Machine-learning estimates for possibly hypothetical materials (not simulated directly).

Formula	Space group	System	Theory	Remark	Result
monoclinic Ni4SiP3	Pm	-	ML-hybrid DFT (HSE06)	-	predicted band gap 0.0 eV
amorphous HfO2 with a largely disordered Zr3Ca overlayer, with 4.5 interfacial O atoms per nm²	-	-	ML-DFT (r2SCAN)	a learned potential made the glass	work of separation with slabs frozen at the interface geometry 3.7 J/m^2
trigonal NaSr3Gd(AsO4)3F	P-3	temp. 300 K	ML-DFT (r2SCAN)	-	lattice thermal conductivity κl in the absence of isotopic disorder 1.2 W/(m K)
Zr8SnSi7O32	I-4	-	ML-DFT (r2SCAN)	-	electron effective mass m* 6 mₑ
La-doped Ta at 900 K	-	-	ML-DFT (r2SCAN)	-	free energy change per solute atom on segregation from the bulk to grain boundaries -1.3 eV
monoclinic Sr2InRuO6	C2/m	-	ML-PBEsol+U	-	static dielectric constant ε0 23
Mn3Ga(100)/Cu2CdSnS4(001) junction	-	-	ML-r²SCAN+rVV10	this method failed a lab check	interfacial work of separation 1.6 J/m^2
MgY on amorphous SiO2	-	-	ML-DFT (r2SCAN)	a learned potential made the glass	work of separation with slabs frozen at the interface geometry 2.4 J/m^2
Th2V12Sb7	P-3	-	ML-DFT (r2SCAN)	-	shear modulus 55 GPa
amorphous In27Ga30Te43	-	-	ML-DFT (r2SCAN)	a learned potential made the glass	low-frequency dielectric constant 22
tetragonal LiSe4	I4/mmm	-	ML-r²SCAN+rVV10	-	heat of formation -0.3 eV atom⁻¹
amorphous Si12Ge5Se83	-	-	ML-r²SCAN+rVV10	a learned potential made the glass	per-atom formation energy -0.1 eV atom⁻¹
TaIr on InAlAs2(001)	-	-	ML-DFT (r2SCAN)	-	interfacial energy γ 1.2 J/m^2
monoclinic La12Mg3Mn6Fe5Ir4	C2/c	-	ML-DFT (r2SCAN)	-	plasma frequency 1.2 eV
α-W(100)/SrSe(100) junction	-	-	ML-r²SCAN+rVV10	this method failed a lab check	interfacial work of separation 1.3 J/m^2
AgZn2GaO4	I-42m	Er on Zn's site	ML-DD-RSH-CAM	further charges may be stable; 4f levels left out	ε(1+/0) − Ev 2.5 eV
amorphous Ge55Si8Te27Se10	-	-	ML-r²SCAN+rVV10	a learned potential made the glass	per-atom formation energy 0.1 eV atom⁻¹
YRh on top of InP(001)	-	-	ML-r²SCAN with HSE06 band edges	this method failed a lab check	n-type barrier height 0.1 eV
SrGa2Te4(010) on top of 4H SiC(0001)A	-	-	ML-r²SCAN+rVV10 with HSE06 band edges	-	valence-band edge of the film above that of the substrate 0.5 eV
orthorhombic Sr10Ga4Si6O	Immm	(100) facet	ML-DFT (r2SCAN)	-	work function 2.9 eV
CoAl(110)/fluorite-structured CoSi2(111)	-	-	ML-r²SCAN+rVV10	this method failed a lab check	interfacial work of separation 3.6 J/m^2
amorphous 35.5Al2O3–25.8Y2O3–38.7SiO2 (mol%)	-	-	ML-DFT (r2SCAN)	a learned potential made the glass	low-frequency dielectric constant 10
hexagonal MgMoN2	P63/mmc	(10-10) facet, from the bulk band edges	ML-hybrid DFT (HSE06)	-	ionization potential (IP) 3.2 eV
amorphous Ga28As14Se58	-	-	ML-r²SCAN+rVV10	a learned potential made the glass	material density 4.6 g/cm³
Bi3Ga5O12	Ia-3d	Er on Ga's site, in the growth that favours it most	ML-r²SCAN with HSE06 band edges	further charges may be stable	E_form (EF at midgap) 0.9 eV
NdBO3(011) on top of CaMg2Bi2(01-11), fit 2	-	-	ML-r²SCAN+rVV10 with HSE06 band edges	4f levels left out	valence-band edge of the film above that of the substrate -4.7 eV
orthorhombic Ca3Cu5	Cmcm	(001) facet	ML-DFT (r2SCAN)	-	work function 2.9 eV
monoclinic V2O5 (vanadium pentoxide)	C2/c	H interstitial defect	ML-r²SCAN with HSE06 band edges	further charges may be stable	ε(1+/0) − Ev 2.4 eV
trigonal Li6Hf6Mg2HgN12	P3m1	-	ML-DFT (r2SCAN)	-	shear modulus 101 GPa
orthorhombic WPd2	Immm	(110) facet	ML-DFT (r2SCAN)	-	specific surface energy 2.2 J/m^2
orthorhombic Ba3PrO3Cl3	Pnma	temp. 300 K	ML-r²SCAN+rVV10	-	lattice thermal conductivity κl in the absence of isotopic disorder 1.3 W/(m K)
tetragonal LaPtAs	I41md	(110) facet	ML-DFT (LDA)	-	work function 3.8 eV